ML-HSE06 + SOC gives the interface of InP with In0.0625Al0.1875Ga0.75As0.5P0.5, pseudomorphic on GaSb(001) (remark: this method failed a lab check) a CBM of In0.0625Al0.1875Ga0.75As0.5P0.5 relative to InP of 0.07 eV.
ML-r2SCAN with HSE06 band edges predicts that Cl on S's site in SrS3 (P-421m) (in the growth that favours it most) (remark: further charges may be stable) has a defect formation energy at mid-gap of 1.13 eV.
ML-r²SCAN predicts that amorphous SiO2/HfO2 with an oxide layer of 75% Pa and 25% Ti (remark: a learned potential made the glass; this method failed a lab check; the HfO2 is largely crystalline) has a ΔVt of -0.179 V.
ML-r²SCAN gives O6NF (P-31c, no. 163) a modulus of rigidity (G) of 4.57 GPa.
ML-r2SCAN with HSE06 band edges predicts that Si on B's site in Cu2AlBSe4 (I-4) (in the growth that favours it most) (remark: further charges may be stable) has a defect formation energy at mid-gap of 1.49 eV.
ML-r²SCAN gives the iron scandium calcium oxide FeSc16Ca15O56 (R-3m, no. 166) a formation enthalpy of -2.94 eV per atom.
ML-PBEsol gives a (021)-oriented surface of La2Ti3Al6Mo12Ir4 (Cmce, no. 64) an E_surf of 2.30 J m⁻².
ML-r²SCAN predicts that In2AgSe2OF18 (Fm-3m, no. 225) (remark: without LO-TO splitting) has a highest Γ-point phonon frequency of 782 cm⁻¹.
ML-HSE06 + SOC gives GaAs/AlN on In0.25Ga0.75As(110) (remark: this method failed a lab check) a VBM of GaAs relative to AlN of 1.70 eV.
ML-r2SCAN+rVV10 predicts that V-ended VB2(0001) (aluminium diboride type) covered by Sn(100) (remark: this method failed a lab check) has an ideal work of separation (W_sep) of 3.45 J m⁻².
ML-r2SCAN+rVV10 with HSE06 band edges predicts that Zr-ended CaZrO3(010) (orthorhombic perovskite type) covered by Sb(0001) has an electron injection barrier of 3.02 eV.
ML-r2SCAN+rVV10 gives monolayer MoSi2N4 on a Tl(0001) electrode a W_ad (unrelaxed) of 0.33 J m⁻².
ML-PBEsol predicts that the zirconium manganese silicide ZrMnSi2 (Immm, no. 71) has a compression modulus of 177 GPa.
ML-r²SCAN predicts that Ti16Fe7CoGe16Rh16 (R3m, no. 160) has a modulus of rigidity (G) of 89 GPa.
ML-r2SCAN+rVV10 gives LaCu2(10-11) [P6/mmm] on a Ni3S2(10-11) [R32] substrate (remark: this method failed a lab check) a separation work of 2.34 J m⁻².
ML-r2SCAN+rVV10 gives Zr3Te(100) [I-4] on a Ba5Sb4(201) [Cmce] substrate, coincidence cell 2 (remark: this method failed a lab check) a separation work of 1.49 J m⁻².
an ML model of a dielectric-dependent hybrid + SOC predicts that the interface of SrZrO3 with PbZrxTi1−xO3 (x = 0.75), pseudomorphic on K0.5Ag0.5TaO3(001) (remark: this method failed a lab check) has a CBM of PbZr0.75Ti0.25O3 relative to SrZrO3 of -1.35 eV.
ML-r²SCAN predicts that amorphous Si49Ta40Ti11 oxynitride with 32% N (remark: a learned potential made the glass) has a formation energy of -2.25 eV per atom.
an ML model of a learned potential predicts that glassy Si-Mg-Ti-O-N (cation ratio Si:Mg:Ti = 62:31:7, N/(N+O) = 0.35) has a mass density ρ_m of 2.78 g/cm3.
ML-r2SCAN+rVV10 gives C8H11NO2S (P-1) an effective mass of holes of 8.6 m_e.
ML-r2SCAN+rVV10 gives the (11-20) surface of CsMgI3 (P63/mmc) an E_surf of 0.17 J m⁻².
ML-r²SCAN gives the Y-Zr-Rh compound YZr5Rh4 (P4/mmm, no. 123) a compression modulus of 125 GPa.
ML-r²SCAN gives amorphous Al69Lu19P12 oxide (remark: a learned potential made the glass) a static dielectric constant of 8.7.
ML-HSE06 + SOC gives Si0.46875Ge0.40625Sn0.125/Si0.75Ge0.25 on GaAs(110) (remark: this method failed a lab check) a VBM of Si0.46875Ge0.40625Sn0.125 relative to Si0.75Ge0.25 of 0.29 eV.